Machine-learning estimates, not calculations

* P2_1/m HfTe3 (001)/P4/nmm SnO (001) interface: ML-r²SCAN+rVV10 (remark: this method failed a lab check: work of separation) W_sep 0.34 J m⁻²
* Cmcm TaB(010) on Fm-3m ZrB12(111): ML-r²SCAN+rVV10 W_sep 6.13 J m⁻²
* Fm-3m Al (111)/P6_3/mmc V2AlC (0001) interface: ML-r²SCAN+rVV10 W_sep 4.8 J m⁻²
* P4/mmm TiAl(001) on Pm-3m BaSnO3(110): ML-r²SCAN+rVV10 (remark: this method failed a lab check: work of separation) W_sep 3.96 J m⁻²
* Fddd RuAl2 (001)/Pnma GeSe (100) interface: ML-r²SCAN+rVV10 W_sep 1.04 J m⁻²
* I4/mmm HfH2(112) on Pnma Co2Si(100): ML-r²SCAN+rVV10 W_sep 4.28 J m⁻²
* P4_2/mnm MoO2 (101)/P-3m1 Sc2C (0001) interface: ML-r²SCAN+rVV10 W_sep 3.92 J m⁻²
* Rh (111)/rock salt-structured HfC (110) interface: ML-r²SCAN+rVV10 (remark: this method has passed no lab check, and failed one on pairs that react) W_sep 5.12 J m⁻²
* Pm-3m TiTc(100) on P42/mmc PtS(001): ML-r²SCAN+rVV10 (remark: this method failed a lab check: work of separation) W_sep 3.97 J m⁻²
* P6_3/mmc MoS2 (0001)/P2_1/m ZrSe3 (001) interface: ML-r²SCAN+rVV10 W_sep 0.32 J m⁻²
* Ca (001)/wurtzite-structured GaN (10−10) interface: ML-r²SCAN+rVV10 (remark: this method failed its lab check) W_sep 2.01 J m⁻²
* R-3m LiRhO2 (10-14)/Fddd SrN6 (001) interface: ML-r²SCAN+rVV10 W_sep 1.04 J m⁻²
* Pd (001)/fluorite-structured PbF2 (110) interface: ML-r²SCAN+rVV10 (remark: this method failed a lab check: a work of adhesion's change between two substrates) W_sep 0.78 J m⁻²
* Pm-3m ZrIr3(111) on I4/mcm Zr2Si(001): ML-r²SCAN+rVV10 W_sep 4.72 J m⁻²
* Cmcm Nb2B3 (010)/P6/mmm TaB2 (10-11) interface: ML-r²SCAN+rVV10 W_sep 3.75 J m⁻²
* Pm-3n Nb3Ge (100)/R-3 ZnPtF6 (01-12) interface: ML-r²SCAN+rVV10 (remark: this method failed a lab check: work of separation) W_sep 4.68 J m⁻²